Estimates, from a fitted model

For each compound: ML-estimated transverse sound velocity [m/s]; ML-estimated melting point [kelvins]; ML-estimated linear thermal expansivity [10⁻⁶/K]
HfSbIr: 2361 2300 6.9
In₀.₂Al₀.₈SiTe₃: 1741 930 14
Ni₀.₀₈Co₀.₉₂: 3102 1600 12